# Machine-learning estimates for real and hypothetical materials (not calculations)

[ML-DFT-r2SCAN] tetragonal Al₃SbP₂ [I4̄m2], Sb/Al site exchange, charge: 0: site-exchange energy for two neighboring atoms = 2.79 eV
[ML-r²SCAN+U] BaVO3 [C2221], Ba and V on each other's sites, charge: 0: site-exchange energy for two neighboring atoms = 6.25 eV
[ML-DFT-r2SCAN] trigonal NbSc₂C₂N [P3̄m1], Sc/C site exchange, charge: 0: site-exchange energy for two neighboring atoms = 9.06 eV
[ML-DFT-r2SCAN] orthorhombic Sc₂Ge₃ [Imma], Ge/Sc site exchange, charge: 0: site-exchange energy for two neighboring atoms = 2.58 eV
[ML-r²SCAN+rVV10] GeW2O8 [P-3m1], W and Ge on each other's sites, charge: 0: site-exchange energy for two neighboring atoms = 2.83 eV
[ML-DFT-r2SCAN] orthorhombic CuYBaS₃ [Cmcm], Ba/Y site exchange, charge: 0: site-exchange energy for two neighboring atoms = 2.63 eV
[ML-DFT-r2SCAN] hexagonal TiY₂BaO₆ [P6₃/mcm], Ba/Y site exchange, charge: 0: site-exchange energy for two neighboring atoms = 2.31 eV
[ML-DFT-r2SCAN] orthorhombic RuSiO₄ [Cmmm], Si/Ru site exchange, charge: 0: site-exchange energy for two neighboring atoms = 1.37 eV
[ML-r²SCAN+rVV10] monoclinic BiSn₂Mg [P2₁/m], Bi/Mg site exchange, charge: 0: site-exchange energy for two neighboring atoms = 0.92 eV
[ML-DFT-r2SCAN] hexagonal NbMg₂B₆ [P6/mmm], B/Nb site exchange, charge: 0: site-exchange energy for two neighboring atoms = 7.57 eV
[ML-DFT-r2SCAN] tetragonal Ga₂MgSiN₄ [I4̄2m], Ga/Mg site exchange, charge: 0: site-exchange energy for two neighboring atoms = 0.45 eV
[ML-DFT-r2SCAN] hexagonal MoMgP₂ [P6₃/mmc], Mg/Mo site exchange, charge: 0: site-exchange energy for two neighboring atoms = 3.77 eV
[ML-DFT-r2SCAN] tetragonal InTi₂Tb₂ [P4/mbm], Ti/In site exchange, charge: 0: site-exchange energy for two neighboring atoms = 0.91 eV
[ML-DFT-r2SCAN] tetragonal Cu₅TiMg₂B₂ [P4/mbm], Mg/Ti site exchange, charge: 0: site-exchange energy for two neighboring atoms = 0.39 eV
[ML-DFT-r2SCAN] cubic Al₇Ni₁₆ [I4̄3m], Ni/Al site exchange, charge: 0: site-exchange energy for two neighboring atoms = 0.83 eV
[ML-DFT-r2SCAN] trigonal TiYSbO₆ [P312], Sb/Y site exchange, charge: 0: site-exchange energy for two neighboring atoms = 3.03 eV